formula, symmetry, case, method, remark, transition level above valence band (+1/0) [eV]
LiSbF6 (lithium hexafluoroantimonate(V)), R-3, point defect Si_{Sb}, ML-DD-RSH-CAM, further charges may be stable, 4.03
CaGeSiO5, C2/c, point defect As_{Si}, ML-DD-RSH-CAM, further charges may be stable, 5.86